{"compound": "At3Au3HgRb3", "space_group": "P21/c", "system": "interstitial H atom", "method": "ML-r2SCAN with HSE06 band edges", "remark": "further charges may be stable", "charge-state transition level (+/0) referenced to the VBM [eV]": 0.62}
{"compound": "MgHgCd2Se4", "space_group": "I-42m", "system": "Al on Mg's site", "method": "ML-r2SCAN+rVV10 with HSE06 band edges", "remark": "further charges may be stable", "charge-state transition level (+/0) referenced to the VBM [eV]": 1.60}
{"compound": "Be2Cd4Hg3Te9", "space_group": "P-43m", "system": "Te antisite on the Hg site", "method": "ML-HSE06", "remark": "further charges may be stable", "charge-state transition level (+/0) referenced to the VBM [eV]": 0.32}
{"compound": "MgO2V", "space_group": "Cm", "system": "native O interstitial", "method": "ML-r2SCAN with HSE06 band edges", "remark": "further charges may be stable", "charge-state transition level (+/0) referenced to the VBM [eV]": 0.37}
{"compound": "WS2 (tungsten disulfide)", "space_group": "R3m", "system": "Cl at the S position", "method": "ML-r2SCAN+rVV10 with HSE06 band edges", "remark": "further charges may be stable", "charge-state transition level (+/0) referenced to the VBM [eV]": 1.18}
{"compound": "Ba2O16Zr7", "space_group": "R-3", "system": "Cl at the O position", "method": "ML-r2SCAN with HSE06 band edges", "remark": "further charges may be stable", "charge-state transition level (+/0) referenced to the VBM [eV]": 4.72}
{"compound": "ScAsO4 (scandium arsenate)", "space_group": "I41/amd", "system": "As antisite on the Sc site", "method": "ML-DD-RSH-CAM", "remark": "further charges may be stable", "charge-state transition level (+/0) referenced to the VBM [eV]": 2.18}
{"compound": "AgCe3S7Si", "space_group": "P63", "system": "O at the Si position", "method": "ML-HSE06", "remark": "further charges may be stable", "charge-state transition level (+/0) referenced to the VBM [eV]": 0.73}
{"compound": "Lu2Ti2O7", "space_group": "Fd-3m", "system": "interstitial Ti", "method": "ML-DD-RSH-CAM", "remark": "further charges may be stable", "charge-state transition level (+/0) referenced to the VBM [eV]": 4.76}
{"compound": "AlNdO6PrTm", "space_group": "P21", "system": "Pb at the O position", "method": "ML-HSE06", "remark": "further charges may be stable; 4f levels left out", "charge-state transition level (+/0) referenced to the VBM [eV]": 3.52}
{"compound": "TlHCO2 (thallium formate)", "space_group": "Pnna", "system": "Ni at the O position", "method": "ML-DD-RSH-CAM", "remark": "further charges may be stable", "charge-state transition level (+/0) referenced to the VBM [eV]": 2.89}
{"compound": "HfO2", "space_group": "P21/c", "system": "Ti on Hf's site", "method": "ML-PBE0", "remark": "further charges may be stable", "charge-state transition level (+/0) referenced to the VBM [eV]": 0.62}
{"compound": "PbTiO3", "space_group": "P4mm", "system": "Cl on O's site", "method": "ML-HSE06", "remark": "further charges may be stable", "charge-state transition level (+/0) referenced to the VBM [eV]": 2.48}
{"compound": "AlAs2S5Tl", "space_group": "P1", "system": "Pd at the As position", "method": "ML-DD-RSH-CAM", "remark": "further charges may be stable", "charge-state transition level (+/0) referenced to the VBM [eV]": 0.54}
{"compound": "LaYAl2O6", "space_group": "R32", "system": "Ti on Al's site", "method": "ML-HSE06", "remark": "further charges may be stable", "charge-state transition level (+/0) referenced to the VBM [eV]": 4.05}
{"compound": "Ba2BiInSe5", "space_group": "Cmc21", "system": "K on Ba's site", "method": "ML-r2SCAN+rVV10 with HSE06 band edges", "remark": "further charges may be stable", "charge-state transition level (+/0) referenced to the VBM [eV]": 0.03}
{"compound": "Mg5SSe4", "space_group": "Immm", "system": "F at the S position", "method": "ML-HSE06", "remark": "further charges may be stable", "charge-state transition level (+/0) referenced to the VBM [eV]": 2.76}
{"compound": "tetragonal spinel manganese orthotitanate", "system": "native O interstitial", "method": "ML-HSE06", "remark": "further charges may be stable", "charge-state transition level (+/0) referenced to the VBM [eV]": 0.38}
{"compound": "F2K2O9Ru2Se3", "space_group": "Cm", "system": "F antisite on the O site", "method": "ML-r2SCAN with HSE06 band edges", "remark": "further charges may be stable", "charge-state transition level (+/0) referenced to the VBM [eV]": 1.31}
{"compound": "KMgF3 (potassium magnesium fluoride)", "space_group": "Pm-3m", "system": "I at the F position", "method": "ML-r2SCAN with HSE06 band edges", "remark": "further charges may be stable", "charge-state transition level (+/0) referenced to the VBM [eV]": 2.20}
{"compound": "CdZn4O5", "space_group": "I-4m2", "system": "Dy on Cd's site", "method": "ML-r2SCAN with HSE06 band edges", "remark": "further charges may be stable; 4f levels left out", "charge-state transition level (+/0) referenced to the VBM [eV]": 1.84}
{"compound": "BaCa5Te6", "space_group": "C2/m", "system": "Mn at the Ca position", "method": "ML-HSE06", "remark": "further charges may be stable", "charge-state transition level (+/0) referenced to the VBM [eV]": 0.01}
{"compound": "O5Sn2Zn", "space_group": "Cmcm", "system": "O vacancy", "method": "ML-r2SCAN with HSE06 band edges", "remark": "further charges may be stable", "charge-state transition level (+/0) referenced to the VBM [eV]": 2.34}
{"compound": "BaMnO6Te", "space_group": "P312", "system": "O vacancy", "method": "ML-HSE06", "remark": "further charges may be stable", "charge-state transition level (+/0) referenced to the VBM [eV]": 2.18}